Surrogate-model predictions

estimated r2SCAN predicts that As on C moving with a neighbouring V_C carrying total charge -1 in 4H-SiC has an energy barrier for diffusion (excluding formation) of 3.96 eV.